Rough figures, taken from calculations and perturbed at random

rhombohedral LaAlO3, N-on-O substitution as a nearest neighbour of Ca occupying one La site by approximate HSE06 (remark: Ca_La–N_O(+6) may not be converged) → binding energy (positive if they attract) (Ca_La(+1) + N_O(+4) + h⁺ → Ca_La–N_O(+6)) 2.07 eV
cubic In2O3, single Al atom replacing In with N occupying one O site as its nearest neighbour by approximate HSE06 → transition level above valence band (0/-1) 2.78 eV
cassiterite (SnO2), complex of substitutional In on the Sn site and substitutional In on the Sn site at nearest-neighbour separation by approximate HSE06 → ε(-1/-2) − E_V 1.19 eV
InGaZnO4 [P2/m], nearest-neighbor pair of the gallium vacancy and zinc in place of one gallium atom, an ordered alloy by approximate HSE06 (remark: Zn_Ga–v_Ga(+1) can rearrange into a lower defect; the host may rearrange around Zn_Ga–v_Ga(+1); the host may rearrange around Zn_Ga–v_Ga(0)) → +1/0 ionization level above the VBM 0.3 eV
zinc-blende GaSb [F-43m], Te_Sb-V_Ga pair by approximate HSE06 → binding energy of the -2 complex 1.07 eV
wurtzite ZnO, Mg_Zn-Si_Zn pair by approximate HSE06 → charge-conserving binding energy for Mg_Zn(0) + Si_Zn(+2) → Mg_Zn–Si_Zn(+2) -0.21 eV
diamond, O at a site normally held by C paired with Al on the C sublattice at nearest-neighbour distance by approximate HSE06 → binding energy (positive if they attract) (Al_C(-1) + O_C(0) → Al_C–O_C(-1)) 3.69 eV
Hf0.5Zr0.5O2 in hafnia's polar orthorhombic form, with Hf and Zr in alternate (001) planes, complex of Y at a Hf site and Y replacing a Hf atom by approximate HSE06 (remark: the host may rearrange around Y_Hf–Y_Hf(+2); the host may rearrange around Y_Hf(+1)) → stabilization energy of the pair in Y_Hf(+1) + Y_Hf(+1) → Y_Hf–Y_Hf(+2) 0.35 eV
hexagonal La2O3, extra, interstitial O atom beside a Zr atom occupying a La site by approximate HSE06 → (+1/-1) level measured from the valence band maximum 2.08 eV
4H-SiC [P63mc], F on the C site paired with a P_C substitution by approximate HSE06 (remark: at or just beyond a band edge in HSE06) → 0/-1 transition level relative to the CBM (downward) -0.38 eV
β-Si3N4 [P63/m], C_N-C_N pair by approximate HSE06 → binding energy (attraction positive) for C_N(-1) + C_N(-1) → C_N–C_N(-2) -0.75 eV
wurtzite GaN [P63mc], one F atom in an interstitial position and interstitial F on neighbouring sites by approximate HSE06 (remark: F_i can rearrange into a lower defect) → fixed-charge binding energy (q = -1) 1.51 eV
monoclinic HfO2 [P21/c], substitutional silicon on the hafnium sublattice beside scandium substituting for hafnium by approximate HSE06 → binding energy of the complex formed via Sc_Hf(-1) + Si_Hf(+1) → Sc_Hf–Si_Hf(0) 0.77 eV
hafnon, HfSiO4, La in place of one Hf atom beside a F atom occupying an O site by approximate HSE06 (remark: the host may rearrange around F_O–La_Hf(-2); the host may rearrange around F_O(-1)) → stabilization energy of the pair in F_O(-1) + La_Hf(-1) → F_O–La_Hf(-2) 0.03 eV
anatase TiO2, mobile interstitial In carrying total charge +3 by approximate r2SCAN → diffusion barrier (in all three dimensions) 0.97 eV
α-Al2O3, N_O-Zn_Al complex by approximate HSE06 → 0/-1 ionization level above the VBM 1.91 eV